Rough figures, taken from calculations and perturbed at random

{"formula": "α-quartz SiO2", "sg": "P3221", "case": "Mg on Si's site next to a vacancy of O", "xc": "approximate HSE06", "transition level above valence band (+1/0) [eV]": 1.58}
{"formula": "diamond cubic Si", "case": "B_Si-Fe_i complex", "xc": "approximate HSE06", "E(+1/0) − E_VBM [eV]": -0.22}
{"formula": "c-In2O3", "case": "interstitial F next to interstitial F", "xc": "approximate HSE06", "remark": "F_i–F_i can rearrange into a lower defect", "transition level for -1/-2 relative to the VBM [eV]": 1.44}
{"formula": "hafnon (HfSiO4)", "case": "vacancy of Hf next to interstitial H", "xc": "approximate HSE06", "remark": "v_Hf–H_i(-5) may not be converged", "transition level above valence band (-3/-5) [eV]": 6.44}
{"formula": "zinc-blende GaAs", "case": "nearest-neighbour configuration of H at an interstitial site and a single Te atom replacing As", "xc": "approximate HSE06", "E(+2/0) − E_VBM [eV]": 0.25}
{"formula": "Hf0.5Zr0.5O2 in hafnia's polar orthorhombic form, with Hf and Zr in alternate (001) planes", "case": "Sr on Hf's site next to Ta on Hf's site", "xc": "approximate HSE06", "remark": "the host may rearrange around Sr_Hf–Ta_Hf(+2); the host may rearrange around Sr_Hf–Ta_Hf(+1)", "(+2/+1) level measured from the valence band maximum [eV]": 0.96}
{"formula": "4H-SiC", "case": "Ge_Si substitutional defect immediately neighbouring B occupying one Si site", "xc": "approximate HSE06", "0/-1 level relative to the VBM [eV]": 0.04}
{"formula": "theta-Al2O3", "case": "Hf_Al substitutional defect directly beside H at an interstitial site", "xc": "approximate HSE06", "ε(-1/-2) referenced to the valence band edge [eV]": 5.96}